Rough figures, taken from calculations and perturbed at random

formula; space group; case; method; remark; result
monoclinic ZrO2; -; nearest-neighbour pair of Ge occupying one Zr site and F at an interstitial site; approximate HSE06; "Ge_Zr–F_i can rearrange into a lower defect; the host may rearrange around F_i(0); F_i can rearrange into a lower defect"; reaction energy gain for Ge_Zr(0) + F_i(0) → Ge_Zr–F_i(0) 0.4 eV
4H-SiC; -; C at a Si site paired with S at a C site; approximate HSE06; "C_Si–S_C(+2) can rearrange into a lower defect; C_Si–S_C can rearrange into a lower defect"; transition level for +2/+1 relative to the VBM 1.78 eV
m-HfO2; -; first-neighbour pair formed by a single Sr atom replacing Hf and Mg occupying one Hf site; approximate HSE06; "the host may rearrange around Mg_Hf–Sr_Hf(-2); Mg_Hf–Sr_Hf(-4) may not be converged"; ε(-2/-4) referenced to the valence band edge 2.43 eV
α-Al2O3; -; complex of a single F atom replacing O and Y substituting for Al at nearest-neighbour separation; approximate HSE06; some electrons of F_O–Y_Al(-2) may be the host's own; position of the -1/-2 level above the VBM 7.46 eV
zincite (ZnO); -; Ga_Zn substitutional defect as a nearest neighbour of Si on the Zn sublattice; approximate HSE06; -; binding energy associated with Ga_Zn(+1) + Si_Zn(+2) → Ga_Zn–Si_Zn(+3) -1.25 eV
rutile TiO2; -; Ag_i in charge state +2, unpaired electrons: 1; approximate HSE06; The test that the top is a first-order saddle didn't settle; migration barrier (along [0 0 1]) 0.78 eV
zinc-blende ZnSe; F-43m; interstitial H paired with an extra H atom between lattice sites at nearest-neighbour distance; approximate HSE06; -; charge-conserving binding energy for H_i(-1) + H_i(+1) → H_i–H_i(0) 2.55 eV
wurtzite AlN; -; Mg atom occupying an Al site paired with a V_Al vacancy; approximate HSE06; "Mg_Al–v_Al can rearrange into a lower defect; v_Al can rearrange into a lower defect"; binding energy (positive if they attract) (Mg_Al(-1) + v_Al(0) → Mg_Al–v_Al(-1)) 0.04 eV
silicon; -; interstitial O beside substitutional Sb on the Si sublattice; approximate HSE06; -; binding energy in the neutral charge state 0.08 eV
HfZrO4; Pc; extra H atom between lattice sites next to the Sr_Hf substitutional defect, an ordered alloy; approximate HSE06; "the host may rearrange around Sr_Hf–H_i(+2); the host may rearrange around Sr_Hf(+1)"; fixed-charge binding energy for Sr_Hf(+1) + H_i(+1) → Sr_Hf–H_i(+2) -0.23 eV
bixbyite In2O3; -; substitutional Sn on the In site adjacent to substitutional Mg on the In site; approximate HSE06; -; fixed-charge binding energy for Mg_In(-1) + Sn_In(+1) → Mg_In–Sn_In(0) 0.54 eV
α-quartz SiO2; -; one N atom in place of a host O atom adjacent to the C_Si substitutional defect; approximate HSE06; the host may rearrange around C_Si–N_O(+1); +1/0 level relative to the VBM 1.98 eV